# Values estimated by a neural network for materials that may not exist

Calculations on the Sn (100)–C40-structured NbSi2 (11−21) interface with ML-r2SCAN+rVV10 (remark: this method failed a lab check) yield a work of separation (WoS) of 1.74 J/m².

Calculations on the CoAl (110)–Sr-terminated orthorhombic perovskite-structured SrZrO3 (010) interface with ML-r2SCAN+rVV10 (remark: this method failed a lab check) yield a work of separation (WoS) of 1.03 J/m².

With ML-r2SCAN+rVV10, we obtain for the Ba (110)–Si3N4 (10−10) (β-silicon nitride type) interface (remark: this method failed a lab check) a work of separation (WoS) of 2.31 J/m².

Calculations on the Ca (111)–rutile-structured SnO2 (110) interface with ML-r2SCAN+rVV10 (remark: this method failed a lab check) yield a work of separation (WoS) of 3.20 J/m².

Calculations on the Sb (0001)–δ-MoN-structured MoN (10−10) interface with ML-r2SCAN+rVV10 (remark: this method failed a lab check) yield a work of separation (WoS) of 0.65 J/m².

Calculations on the Sr (111)–SnO2-terminated cubic perovskite-structured BaSnO3 (001) interface with ML-r2SCAN+rVV10 (remark: this method failed a lab check) yield a work of separation (WoS) of 2.68 J/m².

With ML-r2SCAN+rVV10, we obtain for the RuAl (110)–TiO2-terminated cubic perovskite-structured BaTiO3 (001) interface (remark: this method failed a lab check) a work of separation (WoS) of 1.97 J/m².

Calculations on the Sn (100)–delafossite-structured PtCoO2 (11−20) interface with ML-r2SCAN+rVV10 (remark: this method failed a lab check) yield a work of separation (WoS) of 1.75 J/m².

Calculations on the Zn (0001)–rock salt-structured NbC (110) interface with ML-r2SCAN+rVV10 (remark: this method failed a lab check) yield a work of separation (WoS) of 2.68 J/m².

Calculations on the In (101)–rhombohedral trifluoride-structured AlF3 (01−12) interface with ML-r2SCAN+rVV10 (remark: this method failed a lab check) yield a work of separation (WoS) of 0.26 J/m².

Calculations on TiAl(101) on TaB(101) (CrB structure) with ML-r2SCAN+rVV10 (remark: this method failed a lab check) yield a work of separation (WoS) of 4.06 J/m².

With ML-r2SCAN+rVV10, we obtain for the Ca (001)–rhenium diboride-structured ReB2 (10−10) interface (remark: this method failed a lab check) a work of separation (WoS) of 2.75 J/m².

With ML-r2SCAN+rVV10, we obtain for Cu(111) on S-ended Ti2SC(0001) (211 MAX structure) (remark: this method failed a lab check) a work of separation (WoS) of 1.93 J/m².

With ML-r2SCAN+rVV10, we obtain for the Rh (111)–lithiophosphate-structured Li3PO4 (010) interface (remark: this method failed a lab check) a work of separation (WoS) of 0.77 J/m².

Calculations on the La (001)–fluorite-structured BaF2 (111) interface with ML-r2SCAN+rVV10 (remark: this method failed a lab check) yield a work of separation (WoS) of 0.65 J/m².

With ML-r2SCAN+rVV10, we obtain for the In (101)–Al-terminated 211 MAX-structured Ti2AlN (0001) interface (remark: this method failed a lab check) a work of separation (WoS) of 1.53 J/m².